Estimates, from a fitted model

For each compound: ML-estimated highest phonon frequency [cm⁻¹]; ML-estimated volume per atom [Å³]
Sr2CdMoO6 | 805 13.57
KTi2O4 | 749 12.46
Rb3PtCl5 [I4/mcm] | 309 31.0
In2MoO6 | 849 12.07
K2CdSiS4 | 531 25.1
S(TeO3)2 | 1131 14.55
Ta3Sn4 | 240 21.1
Ti3Co | 305 15.25
AgCN0.9O0.1 | 2229 17.55
Fe0.264Cr0.066P2O5 [C2/m] | 1379 13.12
TaAg(PSe3)2 | 480 23.9
CsH5Cl2O6F4 | 2247 13.79
Ba2HgSi3WO12 | 1120 14.47
Co(BrO3)2 | 926 14.70
AgTe2Cl | 200 28.3
ScN2Cl3O6 [P-1] | 1595 17.78
K12Sb2Pt3S14 | 382 27.1
Li2CoIr3O8 | 691 10.42
As2C6Mn3N8S6Zr26 | 563 14.88
Ba2VICl4O17 | 1116 15.48
Ba2KIO6 [Fm-3m] | 726 16.09
La3Mo(BrO2)3 | 806 17.78
Li2Ni(TeO4)2 | 797 10.60
Co0.81Fe0.19O | 500 9.88
K2Y2CuSe5 | 218 26.8
TbMnTe3 | 187 28.0
InAsSe3 | 261 25.1
RbTb0.01Nd0.99O2 | 445 18.72
Fe4C3 | 782 8.91
Cr2PN | 578 10.48
TmP | 238 21.8
RbTa(CO3)3 | 1640 14.75